The numbers that follow are not calculations or measurements: all are machine-learned estimates of what the specified method would give. Some random noise has been added.

In this work, the binding energy (positive if they attract) (between neutral defects) for the hafnium interstitial complexed with the fluorine interstitial in wurtzite ZnO at the ML-estimated DFT-HSE06 level is 3.90 eV.
Density functional theory with ML-estimated DFT-r2SCAN puts the interfacial segregation energy for an interstitial C atom at the interface of Si(001) with an overlayer of YSb (rock salt) (remark: an idealized interface) at -2.0 eV.
The value we adopt for the ML-estimated DFT-r2SCAN dopant segregation energy (positive if the dopant prefers the semiconductor interior to every interface site) of Zr2Si on Ge(001) with substitutional Mg on the Ge site at the interface (remark: an idealized interface) is -1.6 eV.
Going by ML-estimated DFT-HSE06, the association energy (neutral pair from neutral constituents, energy released on pairing) for the scandium–platinum complex (Sc<sub>i</sub>–Pt<sub>Al</sub>) in corundum (alumina) should be 4.1 eV.
Based on ML-estimated DFT-HSE06, the E_bind for neutral defects (positive means attraction) for Na on Si's site next to interstitial Ru in diamond cubic Si (Fd-3m) is estimated at 3.0 eV.
Based on ML-estimated DFT-HSE06, the association energy for neutral pair from neutral constituents (positive if bound) for interstitial C next to interstitial H in zinc-blende CdTe (F-43m) is estimated at 3.2 eV.
The binding energy of the complex (neutral defects, > 0 is attractive) for the Au-H pair (Au_Ge–H_i) in zinc-blende SiGe (ordered arrangement of the alloy atoms), according to ML-estimated DFT-HSE06, is 1.3 eV.
If ML-estimated DFT-HSE06 is used for a complex of sodium in an interstitial position and vanadium in an interstitial position in zinc blende Si₀.₅Ge₀.₅ (alloy with ordered site occupancy), the resulting E_bind for neutral defects (> 0 is attractive) is about 1.03 eV.
Property: binding energy (separated minus paired, all defects neutral); system: a single W atom replacing Te in the first coordination shell of an extra Sc atom on the monolayer in 1L-MoTe2; ML-estimated DFT-HSE06 value: 1.90 eV.
